Compound & Functional & Remark & Estimated Tauc gap [eV] \\
\hline
amorphous Zr51Sc36Hf13 oxide & ML-r2SCAN with HSE06's shift & a learned potential made the glass; this method failed a lab check & 5.18 \\